Calculated results with some random noise added

wurtzite GaN, beryllium atom at an interstitial site beside a beryllium atom occupying a gallium site by approximate HSE06 -> binding energy evaluated at the valence band's top 1.13 eV
β-Ga2O3, In_Ga-Zn_Ga pair by approximate HSE06 -> neutral-state association energy 0.44 eV
InGaZnO4 in P2/m, Zn occupying one Ga site in the first coordination shell of a single Ga vacancy, an ordered alloy by approximate HSE06 (remark: the host may rearrange around Zn_Ga–v_Ga(+2); Zn_Ga–v_Ga(+2) has rearranged away from the named sites; the host may rearrange around v_Ga(0); v_Ga can rearrange into a lower defect) -> binding energy evaluated at the valence band's top 1.87 eV
HfZrO4 in Pc, Sc at a Hf site paired with W substituting for Hf, an ordered alloy by approximate HSE06 (remark: some electrons of Sc_Hf–W_Hf(-5) may be the host's own; some electrons of W_Hf(-6) may be the host's own; W_Hf(-6) may not be converged; the host may rearrange around W_Hf(-6)) -> binding energy with the Fermi level at the conduction band's bottom -0.23 eV